All values below are estimates from a machine-learned model of what the named method would give, not calculations or measurements. Some random noise has been added.

What does ML-HSE06 hybrid DFT give for the neutral-interstitial binding energy of the Li interstitial held at a vacancy whose nearest neighbours include four N in diamond-cubic Ge (Fd-3m)? 1.9 eV.
System: Na on Si's site next to interstitial Ta in zinc-blende SiGe (F-43m, an ordered alloy); functional: ML-HSE06 hybrid DFT; binding energy of the complex (isolated defects minus complex) for neutral pair from neutral constituents: 2.6 eV.
ML-HSE06 hybrid DFT | the Zr-As pair (Zr_{Si}–As_{Si}) in silicon (Si) | binding energy (neutral defects, positive means attraction) | about 1.0 eV
Result for the complex formed when interstitial Pt joins a complex of one vacancy and two Se on adjoining lattice sites in silicon-I, ML-HSE06 hybrid DFT level, interstitial trapping energy (energy before capture minus energy after, neutral charge states throughout): 2.8 eV.
The entry for a defect pair of a substitutional chlorine impurity and the vanadium interstitial in silicon records the ML-HSE06 hybrid DFT E_bind (neutral defects, isolated defects minus complex) as about 1.9 eV.
According to ML-HSE06 hybrid DFT, the binding energy for neutral pair from neutral constituents (positive = bound) for the vacancy-hafnium pair (V_Si–Hf_i) in diamond cubic silicon equals 3.44 eV.
We consider a defect pair of substitutional Se and the Fe interstitial in Ge, for which the ML-HSE06 hybrid DFT E$_{b}$ for neutral pair from neutral constituents (energy cost of separating the pair) is about 1.4 eV.
The entry for a vacancy decorated with one In and two Se on adjacent substitutional sites in diamond-cubic germanium records the ML-HSE06 hybrid DFT total neutral-cluster binding energy as 5.6 eV.
For the Fe–Cr complex (Fe_i–Cr_Ge) in zinc-blende Si0.5Ge0.5 (ordered alloy), the ML-HSE06 hybrid DFT binding energy of the complex (neutral pair from neutral constituents, energy cost of separating the pair) is 2.0 eV.
The short answer is that the ML-HSE06 hybrid DFT interstitial trapping energy (energy before capture minus energy after, neutral charge states throughout) for the vacancy-centred Se4V cluster in diamond-cubic Ge (Fd-3m) after capturing a single H interstitial is 0.08 eV.
Turning to Be on Ge's site next to Sr on Ge's site in diamond-cubic Ge (Fd-3m), the ML-HSE06 hybrid DFT binding energy Eb (neutral pair from neutral constituents, isolated defects minus complex) amounts to 1.7 eV.
For reference, the ML-HSE06 hybrid DFT interstitial binding energy (relative to the existing neutral cluster and a distant neutral interstitial, positive if bound) for an interstitial F atom added to a vacant site bordered by one As in substitutional positions in diamond cubic Si (Fd-3m) is about 2.65 eV.
The ML-HSE06 hybrid DFT data give the binding energy (positive if they attract) (between neutral defects) for silicon-site indium next to an interstitial platinum atom in zinc-blende SiGe (F-43m, long-range-ordered alloy) as about 1.5 eV.
